A fitted model's guesses for known or invented materials.

crystal, space group, case, method, ionization energy [eV]
K2NaAlSb2, Cmce, "(010) surface, from the bulk band edges", ML-r²SCAN+rVV10, 2.35
triclinic Li3GeO3(NH2), P-1, "(001) face, from the bulk band edges", ML-r2SCAN, 5.52
(100)-oriented tetragonal Sr3Ge2O5F4 surface, I4/mmm, from the bulk band edges, ML-HSE06, 6.71
(010)-oriented orthorhombic YGaO3 surface, Pna2_1, from the bulk band edges, ML-HSE06, 8.16